A fitted model's guesses:

According to an ML model of a learned potential, melt-quenched amorphous Si29.6Sc5.6O58.9N5.8 has a density of 2.46 g/cm³.